Machine-learning estimates, not calculations

Crystal	Theory	Remark	Interfacial work of separation [J m-2]
SrTl(111)/SiC2N4(100)	ML-predicted r2SCAN+rVV10	this method failed a lab check: work of separation	1.88
R-3m Bi4Se3(0001) on P63/mmc MoS2(0001)	ML-predicted r2SCAN+rVV10	this method failed a lab check: work of separation	0.32
C2/m Hf2Te(100) on R-3c InF3(10-14)	ML-predicted r2SCAN+rVV10	this method failed a lab check: work of separation	1.99
Na(100)/NaN3(01-12)	ML-predicted r2SCAN+rVV10	this method failed a lab check: work of separation	0.36
TaNi2(112)/V3S(110)	ML-predicted r2SCAN+rVV10	-	4.13
P63/mmc Zr(10-11) on Im-3m W(100)	ML-predicted r2SCAN+rVV10	-	5.76
ScAl3(100)/NbC(100)	ML-predicted r2SCAN+rVV10	-	1.91
Ni(111) on a TiO2-ended BaTiO3(001) (cubic perovskite type) substrate	ML-predicted r2SCAN+rVV10	this method failed a lab check: a work of adhesion's change between two substrates	1.8
LiZn(100)/Pd2Si(10-10)	ML-predicted r2SCAN+rVV10	-	2.61
RuB2(100)/BaAgSb(11-20)	ML-predicted r2SCAN+rVV10	this method failed a lab check: work of separation	1.68
SrO(100)/MgSc2S4(100)	ML-predicted r2SCAN+rVV10	-	0.81
Li(110) on a CaZrO3(001) (orthorhombic perovskite type) substrate	ML-predicted r2SCAN+rVV10	this method failed a lab check: a work of adhesion's change between two substrates	1.12
TiSe2(0001)/NbSe2(0001)	ML-predicted r2SCAN+rVV10	-	0.43
SrH2(001)/Sr2In2O5(100)	ML-predicted r2SCAN+rVV10	-	2.1
Pm-3m KZnF3(110) on Pmc21 ScAlN2(110) [wurtzite (10-10)]	ML-predicted r2SCAN+rVV10	-	1.53
NbSi2(0001)/TiAl(101)	ML-predicted r2SCAN+rVV10	-	4.19